Surrogate-model predictions

Compound; Symmetry; System; Method; Migration barrier [eV]
β-gallium oxide; #12; migration of the Cd_Ga–V_Ga pair, q=-4; ML-predicted HSE06; 2.03
cuprite cuprous oxide; #224; Nbᵢ diffusion, q=+3; surrogate r²SCAN; 0.76
monoclinic hafnium oxide; #14; migration of the As_O–V_O pair, q=-1; surrogate r²SCAN; 3.3
wurtzite beryllium oxide; #186; Crᵢ diffusion, q=0; ML-r²SCAN; 1.09
HfSiO4; I41/amd; Sb migration by the interstitial mechanism, zircon-type, charge 0; ML-estimated HSE06; 0.48
fluorite-type cobalt disilicide; #225; migration of the O_Co–V_Co pair; ML-predicted r²SCAN; 2.88
rock-salt magnesium oxide; #225; Clᵢ diffusion, q=-1; estimated r²SCAN; 1.46
zinc-blende gallium arsenide; #216; Siᵢ diffusion, q=+4; surrogate r²SCAN; 1.66
monoclinic zirconia; #14; Seᵢ diffusion, q=-2; estimated HSE06; 2.02
3C-silicon carbide; #216; Cuᵢ diffusion, q=+2; ML-estimated r²SCAN; 1.89
wurtzite zinc oxide; #186; Tiᵢ diffusion, q=+4; estimated r²SCAN; 1.5
ordered zinc-blende Si₀.₅Ge₀.₅; #216; Alᵢ diffusion, q=0; surrogate r²SCAN; 1.44